{"formula": "AgZnGaS3 (11-1) surface", "sg": "Cm, No. 8", "xc": "ML-BEEF-vdW, on RPBE's structures", "adsorption energy ΔE_H calculated with the BEEF-vdW functional [eV]": 0.92}
{"formula": "In4NSi2 (001) surface", "sg": "I4/mmm, No. 139", "xc": "an ML model of the study of adsorption in HSE06 (starting from r2SCAN's structures)", "HSE06 adsorption energy of H [eV]": 0.04}
{"formula": "PdCu2Be3 (01-11) surface", "sg": "P-3m1, No. 164", "xc": "an ML model of the study of adsorption in HSE06 (starting from r2SCAN's structures)", "HSE06 adsorption energy of S [eV]": -1.95}
{"formula": "SrAuAg (210) surface", "sg": "Pnma, No. 62", "xc": "an ML model of the study of adsorption in HSE06+D4 (starting from r2SCAN+rVV10's structures)", "S adsorption energy (HSE06+D4) [eV]": -1.49}
{"formula": "Hf3TiC4 (01-18) surface", "sg": "R-3m, No. 166", "xc": "ML-RPBE", "DFT (RPBE) adsorption energy for C* [eV]": 1.97}
{"formula": "MgTe", "sg": "F-43m", "case": "(110) surface", "xc": "ML-RPBE", "DFT (RPBE) adsorption energy for O* [eV]": 1.00}
{"formula": "Ni6RuCu", "sg": "P4/mmm", "case": "(101) surface", "xc": "ML-RPBE", "DFT (RPBE) adsorption energy for H* [eV]": -0.48}
{"formula": "Ni2GaP (001) surface", "sg": "Pbca, No. 61", "xc": "an ML model of the study of adsorption in HSE06 (starting from r2SCAN's structures)", "HSE06 adsorption energy of OH [eV]": -0.33}